Learned estimates of DFT results for possibly hypothetical materials (not calculations)

Crystal  Symmetry  System  Theory  Remark  Result
Ba2C12HF  P-6m2  -  ML-r2SCAN  -  elastic shear modulus 84 GPa
monolayer PbI2 on TaN(100)  -  -  ML-r²SCAN+rVV10  -  unrelaxed work of adhesion 1.7 J/m2
barium orthovanadate(0001) surface  R-3m  -  ML-r2SCAN  -  VBM depth below vacuum 4.6 eV
MnFe2As2W  P4/nmm  neutral As vacancy, As-rich  ML-r2SCAN  -  defect formation enthalpy ΔH_f 2.2 eV
ScNb3O6  P6322  temperature: 300  ML-r2SCAN  -  isotope-pure κ_ph at T = 300 K, averaged over directions (BTE, r2SCAN) 29 W m⁻¹ K⁻¹
Mg(0001) [P63/mmc]/SrSiO3(10-1) [C2/c] stack  -  -  ML-r²SCAN+rVV10  this method failed a lab check  work per unit area to separate the interface into two free surfaces 0.6 J/m2
Sr3V2WO9  P4/mmm  -  ML-r²SCAN+U  -  elastic shear modulus 103 GPa
Al2Ca2O5/WS2 monolayer insulator-semiconductor interface  -  -  ML-r²SCAN with hybrid band edges  a learned potential made the glass; this method failed a lab check  barrier height for electrons going from WS2 to Al2Ca2O5 3.0 eV